Approximate values from a learned model for materials that may not exist (not calculations):

When La₈AuAs₃Cu₄ (R-3m) is calculated with ML-r²SCAN+rVV10, the E_coh (SOC) is 4.8 eV atom⁻¹.

When HfPtRh (P-62m) is calculated with ML-r2SCAN meta-GGA, the E_coh (SOC) is 6.5 eV atom⁻¹.

We ran ML-r2SCAN meta-GGA on Sc₂Cu₃IrRh₂ (R3m) and found that its E_coh (SOC) is 5.1 eV atom⁻¹.

We ran ML-r²SCAN+rVV10 on YTlBi (I4/mmm) and found that its E_coh (SOC) is 3.3 eV atom⁻¹.